Machine-learning estimates, not calculations

ML-predicted HSE06 run on 4H-SiC, substitutional Cl on the C site with the In_Si substitutional defect as its nearest neighbour (remark: shallow levels aren't counted) finished: 0/-1 ionization level above the VBM = 2.9 eV
ML-HSE06 run on tetragonal SnO, Fe on Sn's site next to Fe on Sn's site (remark: shallow levels aren't counted) finished: location of ε(+1/0) above the valence band edge = 0.38 eV
surrogate HSE06 run on alpha-quartz SiO2, one K atom in an interstitial position paired with one Na atom in an interstitial position at nearest-neighbour distance (remark: shallow levels aren't counted) finished: transition level for +2/0 relative to the VBM = 5.13 eV
surrogate HSE06 run on monoclinic HfO2, Ba on Hf's site next to a vacancy of Hf (remark: shallow levels aren't counted) finished: position of the -4/-6 level above the VBM = 3.08 eV
ML-estimated HSE06 run on wurtzite GaN, vacancy of Ga next to interstitial K (remark: shallow levels aren't counted) finished: transition level above valence band (+1/0) = 0.77 eV
ML-predicted HSE06 run on Si2N2O [Cmc21], Zn substituting for Si beside Sc substituting for Si (remark: shallow levels aren't counted) finished: transition level above valence band (-1/-2) = 1.93 eV
ML-estimated HSE06 run on monoclinic Ga2O3, I-on-O substitution adjacent to Ti on the Ga sublattice (remark: shallow levels aren't counted) finished: transition level above valence band (+2/+1) = 2.98 eV
estimated HSE06 run on bulk 2H-WSe2, lanthanum on the tungsten site next to interstitial chlorine (remark: shallow levels aren't counted) finished: transition level for 0/-1 relative to the VBM = 0.64 eV
surrogate HSE06 run on diamond (C), one K atom in an interstitial position with an interstitial Be atom as its nearest neighbour (remark: shallow levels aren't counted) finished: energy of the +2/+1 transition above the valence band top = 2.02 eV
ML-predicted HSE06 run on monoclinic ZrO2 [P21/c], Cu interstitial beside substitutional P on the Zr sublattice (remark: shallow levels aren't counted) finished: transition level above valence band (+4/+3) = 0.55 eV
surrogate HSE06 run on bixbyite In2O3, vacant In site paired with a Co_i interstitial (remark: shallow levels aren't counted) finished: (+1/0) level measured from the valence band maximum = 1.56 eV
estimated HSE06 run on tetragonal SrTiO3, Cu replacing a Sr atom paired with substitutional Si on the Sr sublattice (remark: shallow levels aren't counted) finished: thermodynamic charge transition level (+3/+2) from the valence band = 0.54 eV
ML-estimated HSE06 run on fluorite CeO2, single Ni interstitial in the first coordination shell of a vacant Ce site (remark: shallow levels aren't counted) finished: location of ε(-3/-4) above the valence band edge = 3.29 eV
ML-estimated HSE06 run on zinc-blende SiGe, V_Ge-Na_i complex, an ordered alloy (remark: shallow levels aren't counted) finished: 0/-1 level, VBM-referenced = 0.35 eV
surrogate HSE06 run on aluminum nitride (AlN), pair made of the vanadium interstitial and the vanadium interstitial (remark: shallow levels aren't counted) finished: (+1/0) CTL above the VBM = 4.2 eV
estimated HSE06 run on HfZrO4 [Pc], C_O substitution next to Ca in place of one Hf atom, an ordered alloy (remark: shallow levels aren't counted) finished: thermodynamic charge transition level (-1/-2) from the valence band = 3.55 eV